Estimates, from a fitted model

Bi<sub>2</sub>CuTe<sub>4</sub> — ML-estimated band-gap energy: 0.33 eV
Sr2SmCu3O6 (space group P4/mmm) — ML-estimated band-gap energy: 0.58 eV